Machine-learning estimates, not calculations

Compound; Space group; System; Theory; Remark; Result
A-type La2O3; -; Ca_La-Zn_La pair; ML-estimated HSE06; shallow levels aren't counted; transition level for +1/0 relative to the VBM 0.79 eV
molybdenite (MoS2); P63/mmc; C at a S site next to Te in place of one S atom; ML-predicted HSE06; -; pair binding energy at total charge 0 0.37 eV
α-GaN; -; substitutional Si on the Ga site paired with an extra C atom between lattice sites at nearest-neighbour distance; ML-predicted HSE06; -; Fermi-level-dependent binding energy at the conduction band's bottom 1.05 eV
4H-SiC; -; Fe-on-Si substitution adjacent to a vanadium-on-Si substitution; ML-estimated HSE06 hybrid DFT; -; binding energy of the complex (positive = bound) for (Fe_Si–vanadium_Si)^{2-} from Fe_Si^{-} + vanadium_Si^{-} -0.24 eV
monoclinic ZrO2; P21/c; In at a site normally held by Zr and the K_Zr substitutional defect on neighbouring sites; ML-estimated HSE06; -; binding energy of the +1 complex 0.74 eV
ZnSe; F-43m; W hopping via vacancies, zinc-blende, on Zn's site, paired with a vacancy of Zn, charge 0; ML-predicted HSE06; -; migration energy 1.99 eV
HfO2; P21/c; migration of interstitial sulfur, monoclinic, charge 0; ML-estimated HSE06; -; energy barrier for diffusion (excluding formation) 1.74 eV
ZrSiO4; -; interstitially diffusing Se with charge 0, zircon-type; ML-estimated r2SCAN; -; long-range migration barrier 0.37 eV
beta-Ga2O3; -; interstitial Cu atom directly beside a single O interstitial; ML-HSE06; -; binding energy of the complex formed via Cu_i(+1) + O_i(0) → Cu_i–O_i(+1) 0.36 eV
zinc-blende BAs; -; Ca-on-B substitution adjacent to P on the B sublattice; estimated HSE06; -; binding energy (attraction positive) for Ca_B(-1) + P_B(0) → Ca_B–P_B(-1) 0.25 eV
cubic diamond (C); -; Al at a substitutional site neighboring vanadium at a substitutional site; ML-HSE06 hybrid DFT; -; binding energy (positive if they attract) (Al_C(-1) + vanadium_C(-1) → Al_C–vanadium_C(-2)) -1.67 eV
zinc-blende GaAs; -; Mn_Ga with a neighbouring V_Ga carrying total charge -1; surrogate HSE06; -; migration barrier 2.21 eV
α-Al2O3; -; tin substituting for aluminum next to zirconium in place of one aluminum atom; estimated HSE06; -; fixed-charge binding energy (q = +2) -0.39 eV
wurtzite ZnO; -; interstitial F atom directly beside Nb occupying one Zn site; ML-HSE06; -; binding energy with the Fermi level at the valence band's top 0.71 eV
diamond-cubic Ge; -; P on the Ge sublattice adjacent to Zn on the Ge sublattice; surrogate HSE06; -; binding energy at E_F = the conduction band's bottom 0.9 eV
bixbyite In2O3; -; one Ca atom in place of a host In atom immediately neighbouring C substituting for O; ML-HSE06; shallow levels aren't counted; energy of the +3/+1 transition above the valence band top 2.58 eV
α-quartz SiO2; -; F_O-K_i pair; estimated HSE06; -; binding energy for E_F pinned at the conduction band's bottom 0 eV
BeO; P63mc; +3 state of As interstitial, wurtzite; ML-r2SCAN; -; migration barrier 2.33 eV
hexagonal BN; -; interstitial Be beside Na in place of one B atom; ML-estimated HSE06; -; complex binding energy, Na_B(-2) + Be_i(+2) → Na_B–Be_i(0) 5.27 eV
beta-trisilicon tetranitride; P6_3/m; pair made of Si on the N site and the vanadium interstitial; surrogate HSE; shallow levels aren't counted; trap depth Ec − Et (+1/0) 2.73 eV
TiO2; -; Hf_i(+2), rutile; ML-HSE06; -; rate-limiting migration barrier 1.9 eV
HfZrO4; -; Cu_int(+1), ordered ferroelectric; estimated r2SCAN; -; diffusion barrier 1.14 eV
wurtzite AlN; P63mc; nearest-neighbor pair of Sn substituting for Al and Fe in place of one Al atom; ML-HSE06; -; binding energy (positive if they attract) (Fe_Al(-1) + Sn_Al(-1) → Fe_Al–Sn_Al(-2)) -0.11 eV
cubic InP; F-43m; one P atom in an interstitial position and a single Na interstitial on neighbouring sites; estimated HSE06; shallow levels aren't counted; +2/+1 charge-state transition energy above the VBM 0.63 eV
rock-salt MgO; -; Al_Mg-O_i complex; surrogate HSE06; shallow levels aren't counted; energy of the +1/-1 transition above the valence band top 4 eV
bulk 2H-WS2; -; +3 state of As in interstitial configuration; surrogate r2SCAN; -; kinetic barrier to long-range diffusion 1.43 eV